# Predictions of a model fitted to DFT for possibly hypothetical materials (not calculations)

Task: estimate the ML-HSE06 hybrid DFT result for Ce3MoN6 (Cmc21).
Answer: predicted band gap 2.44 eV